{"formula": "BaCaSiO4", "sg": "Fd-3m, no. 227", "case": "(100) slab", "xc": "ML-r²SCAN+rVV10", "ionisation energy [eV]": 4.46}
{"formula": "amorphous Si0.57Mg0.43OxNy (N/(N+O) = 0.15)", "xc": "ML-r2SCAN meta-GGA", "remark": "a learned potential made the glass", "static dielectric constant": 7.38}
{"formula": "CaNi4Si6", "sg": "I-42m, no. 121", "case": "Si/Ni site exchange, charge: 0", "xc": "ML-r2SCAN meta-GGA", "total energy change on exchanging the positions of two nearby atoms [eV]": 1.59}
{"formula": "amorphous Si–C–H (33 at.% Si, 27 at.% C and 40 at.% H, ρ = 2.361 g/cm³)", "xc": "ML-r²SCAN+rVV10", "remark": "a learned potential made the glass", "Young's modulus E [GPa]": 156}
{"formula": "amorphous Al0.73Hf0.27OxNy (N/(N+O) = 0.46)", "xc": "ML-r²SCAN with HSE06's shift", "remark": "a learned potential made the glass; this method failed a lab check", "predicted band gap energy by the Tauc method [eV]": 4.02}
{"formula": "Ca3SnO (100) (Pm-3m)/MoSi2 (001) (I4/mmm)", "xc": "ML-r²SCAN+rVV10", "remark": "this method failed a lab check", "interfacial work of separation [J/m²]": 1.62}
{"formula": "LiH9C5O2", "sg": "R3m, no. 160", "xc": "ML-r²SCAN+rVV10", "predicted energy band gap [eV]": 5.58}
{"formula": "C9H14BrN", "sg": "Cc, no. 9", "xc": "ML-r²SCAN and r²SCAN+rVV10", "total (electronic + ionic) dielectric constant": 3.90}
{"formula": "TcAs4", "sg": "C2/c, no. 15", "xc": "ML-HSE06 hybrid DFT", "formation energy from the elements [eV atom⁻¹]": -0.24}
{"formula": "Cmc21 Ge2ON2(010) on P213 PtAl(100)", "xc": "ML-r²SCAN+rVV10", "remark": "this method failed a lab check", "interfacial work of separation [J/m²]": 2.43}
{"formula": "Zn0.125Mg0.875S0.3125Se0.6875/In0.6875Al0.3125As0.875P0.125 interface, pseudomorphic on InP(110)", "xc": "ML-HSE06+SOC", "remark": "this method failed a lab check", "ΔE_v (Zn0.125Mg0.875S0.3125Se0.6875 relative to In0.6875Al0.3125As0.875P0.125) [eV]": -1.73}
{"formula": "La2Ir2Te", "sg": "P63/mmc", "xc": "ML-r²SCAN+rVV10", "formation energy from the elements [eV atom⁻¹]": -1.13}
{"formula": "R-3m BaGeF6(01-12) on F-43m AlAs(110)", "xc": "ML-r²SCAN+rVV10 with HSE06 band edges", "ΔE_v (BaGeF6 relative to AlAs) [eV]": -6.00}
{"formula": "TiCoAs", "sg": "Pnma, no. 62", "case": "Co/Ti site exchange, charge: 0", "xc": "ML-r2SCAN meta-GGA", "total energy change on exchanging the positions of two nearby atoms [eV]": 2.92}
{"formula": "CaZr2N3", "sg": "Immm, no. 71", "xc": "ML-r2SCAN meta-GGA", "bulk modulus B_0 [GPa]": 184}
{"formula": "Ca2SbI", "sg": "R-3m, no. 166", "xc": "ML-r²SCAN and r²SCAN+rVV10", "total (electronic + ionic) dielectric constant": 12.1}